# Properties predicted by machine learning for possibly hypothetical materials

| Compound | Method | Valence offset (film less substrate) [eV] |
|---|---|---|
| thallium fluoroberyllate (001) grown on cadmium telluride (110) | ML-r2SCAN+rVV10 with HSE06 band edges | -2.18 |
| R-3m Bi2Te3(0001) on I4/mcm BaTe2(100) | ML-r2SCAN+rVV10 with HSE06 band edges | -0.82 |
| zinc orthostannate (101) [spinel (111)] grown on hexagonal cadmium sulfide (10-10) | ML-r2SCAN+rVV10 with HSE06 band edges | -0.65 |
| Fm-3m SrF2(111) on Fm-3m K2PbCl6(100) | ML-r2SCAN+rVV10 with HSE06 band edges | -2.04 |
| F-43m CdTe(110) on P63/mmc WSe2(0001), fit 2 | ML-r2SCAN+rVV10 with HSE06 band edges | -0.36 |
| cadmium fluoride (111) grown on tetragonal hafnium oxide (001) | ML-r2SCAN+rVV10 with HSE06 band edges | -1.50 |
| sodium chloride (100) grown on potassium magnesium hydride (110) | ML-r2SCAN+rVV10 with HSE06 band edges | -2.20 |
| aluminum nitride (11-20) grown on tantalum pentoxide (110), fit 2 | ML-r2SCAN+rVV10 with HSE06 band edges | 1.31 |
| I-42d AgInTe2(001) on P-3m1 CaMg2As2(10-11) | ML-r2SCAN+rVV10 with HSE06 band edges | -0.26 |
| cesium fluoride (100) grown on rhombohedral molybdenum disulfide (0001) | ML-r2SCAN+rVV10 with HSE06 band edges | -1.38 |
| titanium trisulfide (001) grown on aluminum phosphide (110) | ML-r2SCAN+rVV10 with HSE06 band edges | 0.17 |
| Cu2ZnGeTe4(001) grown on barium stannate (110), fit 2 | ML-r2SCAN+rVV10 with HSE06 band edges | 2.70 |
| aluminum nitride (0001)B grown on platinum tetrafluoride (010) | ML-r2SCAN+rVV10 with HSE06 band edges | 0.25 |
| beryllium oxide (10-10) grown on lead telluride (100) | ML-r2SCAN+rVV10 with HSE06 band edges | -3.76 |
| Fm-3m PbS(100) on Fm-3m SrO(100) | ML-r2SCAN+rVV10 with HSE06 band edges | 1.78 |
| zinc selenide (110) grown on platinum disulfide (0001) | ML-r2SCAN+rVV10 with HSE06 band edges | -0.28 |